Output of a DFT surrogate for real and hypothetical materials (not calculations):

amorphous In0.71Hf0.17Zn0.12O1.525 / ML-r2SCAN+rVV10 (remark: a learned potential made the glass) / ρ 7.27 g/cm³
amorphous Zr25.4Sr11.9O62.7 / ML-r2SCAN (remark: a learned potential made the glass) / zero-frequency dielectric constant 19.1
Nb5Si3 contact on 4H-SiC(000-1) / ML-r2SCAN with HSE06 band edges (remark: this method failed a lab check) / Schottky barrier height for electrons 1.45 eV
Hf4Sr3 in Pmmm / ML-r2SCAN / elastic shear modulus 17.6 GPa